A fitted model's guesses for known or invented materials (not simulated directly).

ML-r2SCAN+rVV10 run on Cl6 In1 Pb1 Y1 (P-31c) finished: energy separation to the next conduction band = 0.01 eV